Estimates, from a fitted model

For each compound: ML-estimated enthalpy of formation from the elements [eV/atom]; ML-estimated Debye temperature [K]; ML-estimated shear modulus [GPa]; ML-estimated bulk modulus [GPa]
CrK3N3 = -0.44 304 17 37
Au3Ni = 0.04 196 37 170
Bi2Al2MgO7 = -2.44 384 48 100
HfAs5 = -0.41 280 42 73
Si3P = -0.13 504 50 68
AlFeV2 = -0.27 520 80 160
TeO = -0.81 221 24 34
Cs3AgS2 = -1.08 118 6.3 17
V5.4Co7.6 = -0.14 421 74 200
La3BS3O3 = -2.93 327 40 90
Tl2S3 = -0.24 142 10 24
In1.6Zn0.4O3 = -1.90 418 63 180
Ni3Lu = -0.41 317 63 140
Ni0.1Fe0.9W2 = 0.06 376 120 300
Ni3CdTe4 = -0.28 212 27 69
GeCl2 = -0.91 184 9 19
CsPb7 = -0.14 98.7 10 27
ScI3 = -1.40 134 9 14
TlBr3 = -0.58 104 5.7 13
Co1.86Cr0.14O3 = -1.31 524 71 180
HfAl2Ge (Fm-3m) = -0.48 376 71 110
WCs3N3 = -0.53 151 12 28
Ag4K3AsO5 = -1.06 219 15 39
SrO3 (I41/a) = -1.63 368 32 70
Tl2Se3 = -0.23 125 9 22
AuGa4 (Aea2) = -0.14 236 28 76
SeF6 = -1.62 152 4.3 6.9
V8N = -0.32 440 69 200
LiTe (Pm-3m) = -0.83 191 12 25
Ag2Fe2V2S4O21 = -1.63 389 32 62
IrAl0.2Ga0.8 = -0.56 298 74 240
Au3Ru = 0.24 183 39 180